Estimates, from a fitted model

For each compound: ML-estimated volume per atom [Å³]; ML-estimated bulk modulus [GPa]; ML-estimated total thermal conductivity [W m⁻¹ K⁻¹]; ML-estimated Debye temperature [kelvins]; ML-estimated melting point [K]
Ca3C12H20N2Cl8O2 12.78 14.5 1.31 256 471
Al2SnO5 10.74 180 7.7 647 2096
ZrAg2F6 13.67 54 0.88 215 836
MoFe 13.24 246 17.5 427 1797
CsDy0.6Pr0.4Nb2O7 [Pmc2_1] 15.27 91 0.82 358 1681
BaH5IO3 13.92 23.6 1.17 225 704
Eu2H4Ni 12.93 48.2 2.94 316 1055
SrSm2V2O9 14.41 96 2.53 381 1830
K4P2S13 25.8 15.2 1.17 209 739
Mg2IrS 16.89 102 16.9 297 1457
NaCo2Se2 18.60 43.0 2.71 221 1143
Fe4O14W3 10.96 178 4.56 447 1651
TaNiSe2 [P2_1/c] 18.40 62 2.54 215 1371
VH14C4N2Ag2F4 9.43 18.8 1.02 265 466
SrP4 23.2 31.7 1.84 276 1115
Sn4As3H6C2NO12 13.58 26.9 1.45 253 700